Learned estimates of DFT results for known or invented materials (not calculations).

GeSr (R-3m) / ML-r2SCAN+rVV10 / shear modulus 24.6 GPa
Na<sub>5</sub>Al<sub>5</sub>Si<sub>2</sub>Sn<sub>3</sub>As<sub>20</sub> (Pnma) / ML-r2SCAN+rVV10 / shear modulus 24.8 GPa
Ca<sub>6</sub>CoRh<sub>5</sub> (Cmmm) / ML-r²SCAN / shear modulus 30.4 GPa
CaAg<sub>2</sub>HfO<sub>4</sub> (C2/m) / ML-r²SCAN / shear modulus 31.4 GPa